Surrogate-model predictions

ML-predicted HSE06 run on wurtzite ZnO [P63mc], Sn occupying one Zn site paired with interstitial Li at nearest-neighbour distance finished: equilibrium binding energy at mid-gap = -0.95 eV
surrogate HSE06 run on 4H-SiC, extra C atom between lattice sites and Nb at a site normally held by C on neighbouring sites finished: binding energy (positive if they attract) (Fermi level at the valence band's top) = 0.01 eV
ML-HSE06 run on C [Fd-3m], S_C-Co_i complex finished: complex binding energy with E_F at mid-gap = 0.25 eV
estimated HSE06 run on monoclinic HfO2, tin replacing a hafnium atom paired with a hafnium atom at an interstitial site finished: stabilization energy of the pair in Sn_Hf(-2) + Hf_i(-1) → Sn_Hf–Hf_i(-3) = 0.87 eV